According to ML-HSE06 + spin-orbit coupling, the junction between InSb and Al₀.₆₂₅In₀.₃₇₅Sb on a (001) In₀.₅Al₀.₅Sb substrate (remark: this method failed a lab check) has a hole barrier from the first layer into the second of 0.37 eV.

At the ML-HSE06 + spin-orbit coupling level, the junction between In₀.₅₆₂₅Al₀.₄₃₇₅As₀.₆₈₇₅P₀.₃₁₂₅ and Hg₀.₃₁₂₅Zn₀.₅₆₂₅Cd₀.₁₂₅S₀.₁₂₅Se₀.₈₇₅ on a (001) AlP₀.₅₆₂₅Sb₀.₄₃₇₅ substrate (remark: this method failed a lab check) shows a hole barrier from the first layer into the second of 0.31 eV.

At the ML-HSE06 + spin-orbit coupling level, Ge/GaP0.875Sb0.125 on ZnSe(001) (remark: this method failed a lab check) shows a hole barrier from the first layer into the second of 0.65 eV.

At the ML-HSE06 + spin-orbit coupling level, the junction between Cd₀.₃₁₂₅Zn₀.₆₈₇₅Se and Hg₀.₁₂₅Zn₀.₅₆₂₅Cd₀.₁₈₇₅Mg₀.₁₂₅Se on a (001) MgS₀.₄₃₇₅Se₀.₅₆₂₅ substrate (remark: this method failed a lab check) shows a hole barrier from the first layer into the second of 0.02 eV.

At the ML-HSE06 + spin-orbit coupling level, the junction between Zn₀.₈₇₅Mg₀.₁₂₅O and GaN on a (101̄0) GaN substrate (remark: this method failed a lab check) shows a hole barrier from the first layer into the second of -0.04 eV.

According to ML-HSE06 + spin-orbit coupling, the junction between Se and AlP₀.₃₁₂₅As₀.₆₈₇₅ on a (001) GaAs substrate (remark: this method failed a lab check) has a hole barrier from the first layer into the second of 0.16 eV.

At the ML-HSE06 + spin-orbit coupling level, AlAs0.625Sb0.375/Zn0.5625Cd0.1875Mg0.25Se on InP(001) (remark: this method failed a lab check) shows a hole barrier from the first layer into the second of 1.12 eV.

According to ML-HSE06 + spin-orbit coupling, the junction between Ga₀.₉₃₇₅Al₀.₀₆₂₅N and Mg₀.₁₂₅Cd₀.₁₂₅Zn₀.₇₅O on a (0001) GaN substrate (remark: this method failed a lab check) has a hole barrier from the first layer into the second of -0.10 eV.

At the ML-HSE06 + spin-orbit coupling level, the junction between Cd₀.₇₅Zn₀.₂₅Se and Al₀.₁₈₇₅In₀.₈₁₂₅P on a (001) InAs substrate (remark: this method failed a lab check) shows a hole barrier from the first layer into the second of -0.42 eV.

According to ML-HSE06 + spin-orbit coupling, the junction between Cd₀.₃₇₅Zn₀.₆₂₅Se and Zn₀.₆₈₇₅Cd₀.₁₈₇₅Mg₀.₁₂₅Se on a (001) In₀.₃₇₅Al₀.₆₂₅As substrate (remark: this method failed a lab check) has a hole barrier from the first layer into the second of 0.08 eV.

At the ML-HSE06 + spin-orbit coupling level, the junction between Ga₀.₀₆₂₅In₀.₉₃₇₅As and Cd₀.₈₇₅Mg₀.₁₂₅S₀.₆₂₅Se₀.₃₇₅ on a (001) InP substrate (remark: this method failed a lab check) shows a hole barrier from the first layer into the second of 1.30 eV.

At the ML-HSE06 + spin-orbit coupling level, the junction between Ga₀.₂₅In₀.₇₅P and In₀.₄₃₇₅Al₀.₃₁₂₅Ga₀.₂₅P on a (001) GaAs substrate (remark: this method failed a lab check) shows a hole barrier from the first layer into the second of 0.26 eV.

According to ML-HSE06 + spin-orbit coupling, the junction between InP and Ga₀.₁₈₇₅Al₀.₈₁₂₅Sb on a (001) InAs substrate (remark: this method failed a lab check) has a hole barrier from the first layer into the second of -0.58 eV.

According to ML-HSE06 + spin-orbit coupling, the junction between In₀.₁₈₇₅Al₀.₂₅Ga₀.₅₆₂₅As and AlP on a (001) MgSe substrate (remark: this method failed a lab check) has a hole barrier from the first layer into the second of 0.65 eV.

At the ML-HSE06 + spin-orbit coupling level, In0.3125Al0.6875As0.25Sb0.75/AlSb on GaAs0.1Sb0.9(110) (remark: this method failed a lab check) shows a hole barrier from the first layer into the second of 0.03 eV.

According to ML-HSE06 + spin-orbit coupling, GaAs/GaAs0.3125P0.6875 on GaAs0.3125P0.6875(001) (remark: this method failed a lab check) has a hole barrier from the first layer into the second of 0.45 eV.

At the ML-HSE06 + spin-orbit coupling level, the junction between Cd₀.₆₈₇₅Zn₀.₃₁₂₅Se and Hg₀.₃₇₅Zn₀.₁₂₅Mg₀.₅S on a (001) InP substrate (remark: this method failed a lab check) shows a hole barrier from the first layer into the second of 0.55 eV.

According to ML-HSE06 + spin-orbit coupling, the junction between In₀.₅Ga₀.₅As₀.₂₅P₀.₇₅ and AlP₀.₅₆₂₅As₀.₄₃₇₅ on a (001) GaAs substrate (remark: this method failed a lab check) has a hole barrier from the first layer into the second of 0.45 eV.

According to ML-HSE06 + spin-orbit coupling, the junction between Ge₀.₉₃₇₅Si₀.₀₆₂₅ and Ge₀.₉₀₆₂₅Si₀.₀₉₃₇₅ on a (001) Ge substrate (remark: this method failed a lab check) has a hole barrier from the first layer into the second of 0.02 eV.

According to ML-HSE06 + spin-orbit coupling, In0.5Ga0.5As0.5625P0.4375/AlAs on Ge(110) (remark: this method failed a lab check) has a hole barrier from the first layer into the second of 0.52 eV.

At the ML-HSE06 + spin-orbit coupling level, AlAs/In0.125Al0.625Ga0.25Sb on InP0.5625Sb0.4375(110) (remark: this method failed a lab check) shows a hole barrier from the first layer into the second of -0.60 eV.

At the ML-HSE06 + spin-orbit coupling level, the junction between In₀.₅Ga₀.₅As₀.₉₃₇₅Sb₀.₀₆₂₅ and GaSb₀.₉₃₇₅P₀.₀₆₂₅ on a (001) InP substrate (remark: this method failed a lab check) shows a hole barrier from the first layer into the second of -0.67 eV.

At the ML-HSE06 + spin-orbit coupling level, the junction between CdSe₀.₅S₀.₅ and Al₀.₆₈₇₅In₀.₃₁₂₅As on a (001) Al₀.₈₁₂₅Ga₀.₁₈₇₅As substrate (remark: this method failed a lab check) shows a hole barrier from the first layer into the second of -0.75 eV.

At the ML-HSE06 + spin-orbit coupling level, the junction between In₀.₈₁₂₅Ga₀.₁₈₇₅As₀.₆₈₇₅P₀.₃₁₂₅ and Al₀.₅₆₂₅Ga₀.₄₃₇₅As₀.₄₃₇₅Sb₀.₅₆₂₅ on a (001) InP substrate (remark: this method failed a lab check) shows a hole barrier from the first layer into the second of -0.30 eV.

According to ML-HSE06 + spin-orbit coupling, the junction between InP₀.₆₂₅As₀.₃₇₅ and Mg₀.₆₈₇₅Cd₀.₃₁₂₅Se on a (001) InP substrate (remark: this method failed a lab check) has a hole barrier from the first layer into the second of 1.17 eV.

At the ML-HSE06 + spin-orbit coupling level, the junction between GaSb and In₀.₀₆₂₅Al₀.₈₁₂₅Ga₀.₁₂₅As₀.₆₂₅Sb₀.₃₇₅ on a (001) InP substrate (remark: this method failed a lab check) shows a hole barrier from the first layer into the second of 0.91 eV.

According to ML-HSE06 + spin-orbit coupling, the junction between Ga₀.₆₈₇₅Al₀.₃₁₂₅N and ZnO on a (0001) In₀.₁₈₇₅Ga₀.₈₁₂₅N substrate (remark: this method failed a lab check) has a hole barrier from the first layer into the second of -0.13 eV.

According to ML-HSE06 + spin-orbit coupling, the junction between GaSb₀.₆₈₇₅As₀.₃₁₂₅ and HgSe on a (110) Ge substrate (remark: this method failed a lab check) has a hole barrier from the first layer into the second of 0.61 eV.

According to ML-HSE06 + spin-orbit coupling, Zn0.6875Cd0.3125S0.3125Se0.6875/In0.125Al0.125Ga0.75Sb on InP(001) (remark: this method failed a lab check) has a hole barrier from the first layer into the second of -1.75 eV.

According to ML-HSE06 + spin-orbit coupling, the junction between GaAs and In₀.₀₆₂₅Al₀.₆₂₅Ga₀.₃₁₂₅As on a (001) GaAs substrate (remark: this method failed a lab check) has a hole barrier from the first layer into the second of 0.33 eV.

At the ML-HSE06 + spin-orbit coupling level, the junction between Ga₀.₃₇₅In₀.₆₂₅Sb and AlSb₀.₆₈₇₅P₀.₃₁₂₅ on a (001) MgTe substrate (remark: this method failed a lab check) shows a hole barrier from the first layer into the second of 0.37 eV.

According to ML-HSE06 + spin-orbit coupling, the junction between Ga₀.₆₈₇₅Al₀.₃₁₂₅As and AlAs on a (001) GaSb substrate (remark: this method failed a lab check) has a hole barrier from the first layer into the second of 0.38 eV.